Task: estimate the ML-HSE06 result for Fe on Zn's site in CdZnS2 (Pna21) (remark: further charges may be stable).
Answer: (0/−1) defect level above the top of the valence band 2.86 eV

Task: estimate the ML-r2SCAN with HSE06 band edges result for O on F's site in BaTaF7 (Pa-3) (remark: further charges may be stable).
Answer: (0/−1) defect level above the top of the valence band 3.84 eV